Read every value below as a machine-learned estimate of what the stated method would give, not as a calculation or measurement. Some random noise has been added.

With ML-HSE06, the neutral complex binding energy for a pair of adjacent defects in Ga2O3 (C2/m) comprising substitutional vanadium on the Ga site and a single O vacancy is -0.5 eV.
The pair dissociation energy (energy needed to split the neutral pair into isolated neutral defects) obtained with ML-HSE06 for substitutional Ta on the B site and the Sb-on-N substitution on neighbouring sites in BN (F-43m) is -0.78 eV.
When the C_i defect paired with interstitial Ni at nearest-neighbour distance in rutile TiO2 is treated with ML-HSE06, the binding energy (energy released when two neutral defects form a neutral pair) is 1.2 eV.
The ML-HSE06 number for the pair binding energy (neutral charge states, negative if unbound) of a complex of substitutional Ag on the Ga site and the Zn interstitial at nearest-neighbour separation in InGaAs2 is 2.02 eV.
The defect-pair binding energy that ML-HSE06 assigns to zinc-blende GaP containing substitutional Hf on the Ga site and the V_P defect as nearest neighbours (remark: all defects neutral) is 1.6 eV.
Applied to the Mn_i defect next to one Co atom in an interstitial position in bulk 2H-WSe2 (remark: all defects neutral), ML-HSE06 gives the defect-defect binding energy as 1.53 eV.
Result for a pair of adjacent defects in monolayer WSe2 comprising Ga at a site normally held by W and the Mn adatom, ML-HSE06 level, neutral complex binding energy: about 3.97 eV.
Using ML-HSE06, we find that the neutral complex binding energy for the Na_i defect as a nearest neighbour of one F atom in an interstitial position in zinc-blende ZnTe is 1.9 eV.
Going by ML-HSE06, the binding energy (drop in energy from two distant neutral defects to one neutral pair) for O occupying one As site next to the P-on-Ga substitution in In0.5Ga0.5As, with In and Ga in alternate (001) planes (the real alloy is mostly random) should be 1.6 eV.
ML-HSE06 puts the association energy (energy released on pairing, with all species neutral) for the first-neighbour pair formed by the V_O defect and Ca occupying one In site in InGaZnO4 at about 2.5 eV.
In ML-HSE06, the binding energy associated with a defect pair in zinc-blende BAs with Sb on the As sublattice next to Mn at an interstitial site (remark: all defects neutral) is about 0.7 eV.
The predicted binding energy (energy released when two neutral defects form a neutral pair) for the 1NN complex of a single Si atom replacing Mo with one Ge atom in place of a host Mo atom in bulk 2H-MoS2, using ML-HSE06, is 0.8 eV.
